{"compound": "InxGa1−xAs (x = 0.75)/InAs0.25P0.4375Sb0.3125 heterojunction (substrate: InSb(110))", "method": "ML-HSE06 with spin–orbit coupling", "remark": "this method failed a lab check", "hole barrier from the first layer into the second [eV]": 0.01}
{"compound": "InxAl1−xAs (x = 0.8125)/AlAs1−xSbx (x = 0.3125) heterojunction (substrate: Al0.8125Ga0.1875Sb(001))", "method": "ML-HSE06 with spin–orbit coupling", "remark": "this method failed a lab check", "hole barrier from the first layer into the second [eV]": -0.06}